Estimated by a model fitted to DFT

* film of cubic TmAu (110) on tetragonal CuInS₂ (101): ML-estimated r2SCAN+rVV10 (remark: this method failed a lab check: work of separation) work of separation (WoS) 2.01 J/m²
* P63/mmc Hf2S(10-12) on F-43m InSb(100): ML-estimated r2SCAN+rVV10 (remark: this method failed a lab check: work of separation) work of separation (WoS) 2.38 J/m²